Properties predicted by machine learning (not calculations)

Ni2SnGeS4 (space group Pmn2_1, orthorhombic) (at 300 K) was studied in ML-r2SCAN meta-GGA, where its lattice thermal diffusivity equals 2.0 mm²/s. orthorhombic ScGe(111)/tetragonal Ta4N5(100) was studied in ML-r²SCAN+rVV10, where its minimum atom–atom distance between film and substrate equals 2.1 angstrom.